Machine-learning estimates, not calculations

Co(0001) on SrMoO4(112) (scheelite structure) / surrogate r2SCAN+rVV10 (remark: this method failed a lab check: a work of adhesion's change between two substrates) / work of separation: 0.8 J/m²
C11b TaNi2(001)/orthorhombic Pd3S(001) stack / surrogate r2SCAN+rVV10 / work of separation: 4.09 J/m²
tetragonal Hf3Te2(001)/orthorhombic LaRh(111) stack / surrogate r2SCAN+rVV10 / work of separation: 0.99 J/m²
Sr(111) coating on VB(111) / surrogate r2SCAN+rVV10 (remark: this method has passed no lab check, and failed one on pairs that react) / work of separation: 2.06 J/m²
tetragonal Ta4N5(100)/hexagonal PtSb(10-10) stack / surrogate r2SCAN+rVV10 / work of separation: 1.43 J/m²
La(111) coating on Ta2C(01−11) / surrogate r2SCAN+rVV10 (remark: this method has passed no lab check, and failed one on pairs that react) / work of separation: 2.64 J/m²
monoclinic LaTaO4(001)/cubic GaN(110) stack / surrogate r2SCAN+rVV10 / work of separation: 1.39 J/m²
CuAu-type NbIr(101)/cubic RbBr(100) stack / surrogate r2SCAN+rVV10 (remark: this method failed a lab check: work of separation) / work of separation: 0.75 J/m²
CuAu(101) coating on LaGaO3(100) / surrogate r2SCAN+rVV10 (remark: this method failed a lab check: a work of adhesion's change between two substrates) / work of separation: 1.01 J/m²
cubic Ni3Ge(111)/3C-Ag(100) stack / surrogate r2SCAN+rVV10 / work of separation: 2.5 J/m²
half-Heusler YPtSb(100)/chalcopyrite AgAlTe2(101) stack / surrogate r2SCAN+rVV10 / work of separation: 1.09 J/m²
cubic LaSe(100)/NaCl-type ThP(100) stack / surrogate r2SCAN+rVV10 / work of separation: 1.8 J/m²
face-centered cubic Al(100)/hexagonal Ru(10-10) stack / surrogate r2SCAN+rVV10 / work of separation: 4.74 J/m²
MAX-phase Zr2InN(0001)/orthorhombic FeAl6(100) stack / surrogate r2SCAN+rVV10 / work of separation: 3.34 J/m²
D019 Ti3Al(10-10)/orthorhombic Si2CN4(100) stack / surrogate r2SCAN+rVV10 (remark: this method failed a lab check: work of separation) / work of separation: 2.86 J/m²
orthorhombic Sr2PdO3(001)/cubic HfO2(111) stack / surrogate r2SCAN+rVV10 / work of separation: 0.65 J/m²
monoclinic CoGe(001)/hexagonal Ta3AlC2(0001) stack / surrogate r2SCAN+rVV10 / work of separation: 4.41 J/m²
P3121 Te(10-10) on I41/amd YPO4(100) / surrogate r2SCAN+rVV10 / work of separation: 0.33 J/m²
orthorhombic AgCuS(110)/cubic BaO(100) stack / surrogate r2SCAN+rVV10 / work of separation: 1.09 J/m²
tetragonal CuAu(101)/tetragonal Rb2HgO2(001) stack / surrogate r2SCAN+rVV10 (remark: this method failed a lab check: work of separation) / work of separation: 0.4 J/m²
tetragonal CdSnAs2(100)/tetragonal Ba2ZnN2(001) stack / surrogate r2SCAN+rVV10 / work of separation: 0.89 J/m²
hexagonal Yb3Si5(10-11)/orthorhombic BaZnF4(010) stack / surrogate r2SCAN+rVV10 (remark: this method failed a lab check: work of separation) / work of separation: 0.71 J/m²
trigonal Ta2C(0001)/tetragonal CuMnAs(100) stack / surrogate r2SCAN+rVV10 / work of separation: 3.75 J/m²
rhombohedral B13C2(0001)/oP10-CrB4(001) stack / surrogate r2SCAN+rVV10 / work of separation: 4.88 J/m²
Pm-3m ZrRh3(100) on Im-3m Ta(111) / surrogate r2SCAN+rVV10 / work of separation: 5.77 J/m²
hexagonal TiB2(0001)/tetragonal Pt2Si(112) stack / surrogate r2SCAN+rVV10 / work of separation: 4.77 J/m²
rhombohedral PdCoO2(0001)/hexagonal Li3P(0001) stack / surrogate r2SCAN+rVV10 (remark: this method failed a lab check: work of separation) / work of separation: 2.61 J/m²
bct In(101)/hexagonal perovskite Ba5Ta4O15(0001) stack / surrogate r2SCAN+rVV10 (remark: this method failed a lab check: work of separation) / work of separation: 0.47 J/m²
R-3m Ba2NF(01-12) on I41/amd ScVO4(100) / surrogate r2SCAN+rVV10 / work of separation: 0.6 J/m²
MgCu2-type YNi2(110)/orthorhombic LaInO3(100) stack / surrogate r2SCAN+rVV10 (remark: this method failed a lab check: work of separation) / work of separation: 2.54 J/m²
tetragonal ZrH2(101)/hexagonal Hf(10-10) stack / surrogate r2SCAN+rVV10 / work of separation: 2.72 J/m²
tetragonal NbP(001)/hexagonal PtSn(10-11) stack / surrogate r2SCAN+rVV10 / work of separation: 3.75 J/m²